Estimated by a model fitted to DFT

ML-predicted HSE06 predicts that a nearest-neighbor pair of Sn substituting for Ga and a Cu_Ga substitution in β-Ga2O3 has a binding energy (attraction positive) for Cu_Ga(+1) + Sn_Ga(+1) → Cu_Ga–Sn_Ga(+2) of -0.21 eV.